# Neural-network predictions for materials that may not exist

Calculations on the orthorhombic stannic sulfide(111) surface (Pbcn) with an ML model of the study of adsorption in HSE06+D4 (starting from r2SCAN+rVV10's structures) yield an energy of adsorption of oxygen from D4-corrected HSE06 of 2.08 eV. With ML-r2SCAN+U, we obtain for monoclinic Mg2CoF6 (P21/c) (evaluated at temperature T = 300 K) a monoisotopic lattice thermal conductivity of 7.2 W/(m·K).